| compound | functional | remark | electron Schottky barrier [eV] |
|---|---|---|---|
| 1L-α-In2Se3 (octahedral In down)/TiTe2 interface | ML-r2SCAN+rVV10 with HSE06 band edges | this method failed a lab check | -0.1 |
| 1L-BiOBr/VTe2 interface | ML-r2SCAN+rVV10 with HSE06 band edges | this method failed a lab check | 0.0 |
| 1L-BiOI/Ag (100) interface | ML-r2SCAN+rVV10 with HSE06 band edges | this method failed a lab check | -0.6 |
| 1L-SnSe2/Cd (0001) interface | ML-r2SCAN+rVV10 with HSE06 band edges | this method failed a lab check | 0.0 |
| 1L-PdS2/Ti (11-20) interface | ML-r2SCAN+rVV10 with HSE06 band edges | this method failed a lab check | 1.4 |
| 1L-h-BN/Tl (0001) interface | ML-r2SCAN+rVV10 with HSE06 band edges | this method failed a lab check | 2.2 |
| 1L-WSi2N4/Cu (100) interface | ML-r2SCAN+rVV10 with HSE06 band edges | this method failed a lab check | 0.7 |
| 1L-HfSe2/HfSiS interface | ML-r2SCAN+rVV10 with HSE06 band edges | this method failed a lab check | 0.2 |
| monolayer ZrS2 on 1T-TaS2 | ML-r2SCAN+rVV10 with HSE06 band edges | this method failed a lab check | 0.4 |
| 1L-MoSi2N4/PdTe2 interface | ML-r2SCAN+rVV10 with HSE06 band edges | this method failed a lab check | 1.1 |
| 1L-ZrNCl/Tl (0001) interface | ML-r2SCAN+rVV10 with HSE06 band edges | this method failed a lab check | 0.1 |
| monolayer GaTe on Ru(10-11) | ML-r2SCAN+rVV10 with HSE06 band edges | this method failed a lab check | 0.8 |
| 1L-BiOCl/NbS2 interface | ML-r2SCAN+rVV10 with HSE06 band edges | this method failed a lab check | 1.6 |
| monolayer SnO on In(001) | ML-r2SCAN+rVV10 with HSE06 band edges | this method failed a lab check | 1.7 |
| 1L-Bi2Te3/Ag (100) interface | ML-r2SCAN+rVV10 with HSE06 band edges | this method failed a lab check | -0.8 |
| monolayer MoSe2 on TaC(100) | ML-r2SCAN+rVV10 with HSE06 band edges | this method failed a lab check | 0.3 |
| 1L-SnS/Y (0001) interface | ML-r2SCAN+rVV10 with HSE06 band edges | this method failed a lab check | 0.9 |
| 1L-MoSSe (S side down)/Ir (110) interface | ML-r2SCAN+rVV10 with HSE06 band edges | this method failed a lab check | 0.7 |
| 1L-WSe2/Pt (111) interface | ML-r2SCAN+rVV10 with HSE06 band edges | this method failed a lab check | 1.2 |
| monolayer InSe on Pt(111) | ML-r2SCAN+rVV10 with HSE06 band edges | this method failed a lab check | 0.7 |
| monolayer ZrSe2 on CoSi2(110) | ML-r2SCAN+rVV10 with HSE06 band edges | this method failed a lab check | 0.3 |
| 1L-PdS2/Ag (111) interface | ML-r2SCAN+rVV10 with HSE06 band edges | this method failed a lab check | 0.4 |
| 1L-MoTe2/Cu3Au (111) interface | ML-r2SCAN+rVV10 with HSE06 band edges | this method failed a lab check | 0.5 |
| 1L-ZrS3/NiTe2 interface | ML-r2SCAN+rVV10 with HSE06 band edges | this method failed a lab check | 0.2 |
| monolayer WSi2N4 on Pb(110) | ML-r2SCAN+rVV10 with HSE06 band edges | this method failed a lab check | 0.6 |
| 1L-BiOBr/Al (100) interface | ML-r2SCAN+rVV10 with HSE06 band edges | this method failed a lab check | -0.3 |
| 1L-GaS/As (0001) interface | ML-r2SCAN+rVV10 with HSE06 band edges | this method failed a lab check | 0.8 |
| monolayer PtS2 on Ru(0001) | ML-r2SCAN+rVV10 with HSE06 band edges | this method failed a lab check | 1.3 |
| 1L-WS2/Ti2CCl2 interface | ML-r2SCAN+rVV10 with HSE06 band edges | this method failed a lab check | 0.9 |
| 1L-BiOCl/Pt (111) interface | ML-r2SCAN+rVV10 with HSE06 band edges | this method failed a lab check | 0.5 |
| 1L-GaTe/Bi (01-12) interface | ML-r2SCAN+rVV10 with HSE06 band edges | this method failed a lab check | 0.6 |
| monolayer MoSSe (S side down) on Pb(100) | ML-r2SCAN+rVV10 with HSE06 band edges | this method failed a lab check | 0.3 |